Crystal	Space group	Case	Method	Remark	Result
monoclinic silver niobium sulfide (AgNbS₃)	P2₁/c	-	ML-DFT-r2SCAN	-	bulk modulus 48.2 GPa
monoclinic Cd₅(BO₃)₃Cl(1 0 0) slab	Cm	-	an ML model of the study of adsorption in HSE06 (starting from r2SCAN's structures)	-	adsorption energy of OH by HSE06 1.89 eV
P4mm BaTiO₃(110) with a Fm3̄m PbSe(100) overlayer	-	-	ML-r2SCAN+rVV10 with HSE06 band edges	-	valence offset (film less substrate) 2.79 eV
orthorhombic iron lead selenide (FePbSe₃)	Pnma	(1 0 2) face	ML-r2SCAN+rVV10	-	surface energy 0.36 J/m²
Ca2HfO4	P42/ncm	(100) surface	ML-DFT-r2SCAN	-	ionization potential 5.71 eV
monolayer ZrSe2 on 1T-TaSe2	-	-	ML-r2SCAN+rVV10 with HSE06 band edges	this method failed a lab check	electron barrier 0.26 eV
Ca₀.₅Pb₀.₅HfO₃/LaScO₃, (001) orientation, at the in-plane lattice constant of BaSnO₃	-	-	an ML model of a dielectric-dependent hybrid + SOC	this method failed a lab check	electron barrier from the first layer into the second 0.64 eV
2L-NbTe₄I	-	-	ML-r2SCAN+rVV10	this method failed a lab check	work of separation 0.284 J/m²
monoclinic RbCd₁₁Zn₄Te₁₅F(1 1 1̄) slab	Cm	-	ML-DFT-r2SCAN	-	surface energy 0.24 J/m²
cubic Rb₂SeCl₆	Fm3̄m	-	ML-DFT-HSE06	-	electronic permittivity 3.45
trigonal CaBAsO₅	P3₁	Se incorporated on the As sublattice, at the defect's most favorable μ limit	ML-r2SCAN with HSE06 band edges	further charges may be stable	formation energy with Fermi level in mid gap 1.30 eV
tetragonal Zn₃VAg₄ intermetallic	I4/mmm	-	ML-DFT-r2SCAN	-	bulk modulus 105 GPa
trigonal Sc₃Mg₂Al intermetallic	P3̄m1	-	ML-DFT-r2SCAN	-	plasma frequency 3.04 eV
cubic Ti₂VAl intermetallic	Fm3̄m	-	ML-DFT-r2SCAN	-	predicted band gap 0.00 eV
Li2SnSiS4	I-42m	neutral S vacancy, S-rich	ML-DFT-r2SCAN	-	formation energy 2.84 eV
hexagonal Y₂RuAl₃ intermetallic	P6₃/mmc	-	ML-DFT-r2SCAN	-	formation energy -0.65 eV per atom
amorphous germanium-silicon-selenium (12 at.% Ge, 4 at.% Si and 84 at.% Se)	-	-	ML-DFT-HSE06	a learned potential made the glass	predicted gap without tail states 2.36 eV
orthorhombic chromium silicide (Cr₆Si₅)	Ibam	(2 1 1) face	ML-DFT-r2SCAN	-	surface energy 1.90 J/m²
tetragonal lanthanum tungsten oxide (La₂WO₅)	I4/m	(2 1 1) face, from the bulk band edges	ML-DFT-HSE06	-	ionization potential 4.73 eV
triclinic AlSn₂Ge₄Si₈(1 1 1) slab	P1̄	-	ML-RPBE	-	adsorption energy of H by RPBE -0.54 eV
V2NbCr	F-43m	-	ML-DFT-r2SCAN	-	plasma frequency 5.75 eV
triclinic Ni₇Al₁₂ intermetallic	P1̄	(0 0 1) face	ML-DFT-r2SCAN	-	surface energy 1.77 J/m²
cubic iridium	Fm3̄m	titanium dissolved at low concentration	ML-DFT-r2SCAN	-	heat of solution from its element -2.86 eV
SrSbAgSe3	P21/m	neutral Sr vacancy, Sr-rich	ML-r2SCAN+rVV10	-	formation energy 5.20 eV